Rough figures, taken from calculations and perturbed at random

| formula | system | functional | remark | result |
|---|---|---|---|---|
| sinoite (Si2N2O) | substitutional carbon on the nitrogen sublattice paired with a phosphorus atom occupying a silicon site | approximate HSE06 | - | transition level above valence band (0/-2) 5.42 eV |
| zircon, ZrSiO4 | one N atom in place of a host O atom with Al at a site normally held by Si as its nearest neighbour | approximate HSE06 | the host may rearrange around Al_Si–N_O(+2) | transition level above valence band (+2/-1) 1.94 eV |